formula  space group  theory  remark  result
RhTe2/ML WSSe (S side down) junction  -  ML-r2SCAN+rVV10  -  unrelaxed interfacial cleavage energy 0.3 J m-2
HgTeSe2  C2/m  ML-r2SCAN  -  isotropic average of the lattice thermal conductivity tensor at 300 K without isotopic disorder (phonon Boltzmann equation, r2SCAN meta-GGA) 0.9 W m-1 K-1
CaGe/α-Ga2O3(0001) interface  -  ML-r2SCAN with HSE06 band edges  this method failed a lab check  Φ_Bn 0.0 eV
La2TcC3  Immm  ML-r2SCAN  -  K_0 128 GPa